## a-Si0.6Tb0.4O1.8 deposited on GaN
ML-r²SCAN with hybrid band edges results
remark: a learned potential made the glass; this method failed a lab check; 4f levels left out
electron barrier: 3.05 eV

## Sc2TiN3 [Immm, no. 71]
ML-r²SCAN results
energy of formation: -2.11 eV/atom

## Co2TiO4 [Fd-3m]
ML-r²SCAN+U results
mean electron mass: 4.1 m_e

## LiMg4RhF12 [P21212]
ML-r²SCAN results
mean electron mass: 18.5 m_e